Estimates, from a fitted model

For each compound: ML-estimated energy gap [eV]; ML-estimated formation energy [eV/atom]; ML-estimated static dielectric constant; ML-estimated volume per atom [Å^3]
orthorhombic LiGe0.05Si1.95 (Cmcm, no. 63): 0.82 -0.14 18.1 17.08
RbTa0.75Nb0.25F6: 6.57 -3.4 5.8 16.78
Mg6Ga2SnSe11: 2.23 -1.1 9.4 25.0
AlBiTeBr4: 1.80 -0.9 11.3 34.3
FeBaSi6O14: 4.18 -3.0 6.6 13.83
BiHgS2Cl: 1.94 -0.53 39.9 24.5
SrScCu0.94Sn0.06S3: 2.14 -1.8 16.8 20.1
Mg0.5Ge0.5Se: 1.60 -0.9 21.9 22.5
Ag2Sr3Ge2Se8: 1.93 -1.1 13.9 26.0
Cu6Sn0.9Ba0.1WSe8: 1.13 -0.37 9.7 22.4
LiNb0.05Ta0.95O3: 4.38 -2.9 45.1 10.57
R-3 Fe0.81Cu0.19TiO3: 1.39 -2.5 41.9 10.47
LaAlS2Se: 2.81 -1.9 16.4 23.4
NiP0.8V0.2O3: 2.70 -2.1 7.1 10.74
CuH4Pb2Br2O4: 2.48 -1.1 10.6 15.49
Ag7P3PbS0.15Se11.85: 1.58 -0.19 16.1 24.3
P42nm K2Zn6Se7: 2.61 -1.0 9.3 25.1
Y2IClO2: 4.99 -3.3 10.8 21.5
Pr2Si2.5Al0.5O1.32N5.68: 3.95 -1.8 14.1 12.70
K2Yb2HgBr2Cl8: 3.32 -2.1 6.9 29.3
Pb0.86Ag0.14Se: 0.39 -0.45 104 27.6
Ba2Ni0.76Zn0.24WO6: 3.30 -2.6 18.9 13.18
monoclinic MnAs2S4 (C2/m, no. 12): 1.73 -0.44 14.3 22.1
CuH3C2SN3Cl2: 2.73 -0.15 4.74 13.75